Surrogate-model predictions for materials that may not exist (not calculations):

* MgMnMo2O8 (space group C2/m), single Mg ↔ Mo site swap, charge: 0: ML-r2SCAN+rVV10 energy to exchange two nearby atoms 3.89 eV
* palladium silicide (space group Cmm2), single Pd ↔ Si site swap, charge: 0: ML-r2SCAN meta-GGA energy to exchange two nearby atoms 2.51 eV
* LuBeGe (space group P-6m2), single Be ↔ Lu site swap, charge: 0: ML-r2SCAN meta-GGA energy to exchange two nearby atoms 5.61 eV
* MoSn3As6 (space group P-1), single As ↔ Mo site swap, charge: 0: ML-r2SCAN+rVV10 energy to exchange two nearby atoms 2.33 eV
* NiCu (space group Pnma), single Ni ↔ Cu site swap, charge: 0: ML-r2SCAN meta-GGA energy to exchange two nearby atoms 0.06 eV
* Ti2TaC3 (space group Immm), Ta and Ti on each other's sites, charge: 0: ML-r2SCAN meta-GGA energy to exchange two nearby atoms 0.03 eV
* Sc2Nb5Cu4Ge8W2 (space group I4/mmm), single Cu ↔ Ge site swap, charge: 0: ML-r2SCAN meta-GGA energy to exchange two nearby atoms 1.10 eV
* Pt2IrO6 (space group Pmn21), Ir and O on each other's sites, charge: 0: ML-r2SCAN meta-GGA energy to exchange two nearby atoms 5.29 eV
* potassium hydrogen disulfate (space group P21/c), single H ↔ S site swap, charge: 0: ML-r2SCAN meta-GGA energy to exchange two nearby atoms 2.76 eV
* molybdenum monocarbide (space group P-6m2), single C ↔ Mo site swap, charge: 0: ML-r2SCAN meta-GGA energy to exchange two nearby atoms 14.21 eV
* CsZnF4 (space group P4/mmm), single Cs ↔ F site swap, charge: 0: ML-r2SCAN meta-GGA energy to exchange two nearby atoms 2.99 eV
* zinc selenide (space group F-43m), single Zn ↔ Se site swap, charge: 0: ML-r2SCAN meta-GGA energy to exchange two nearby atoms 6.81 eV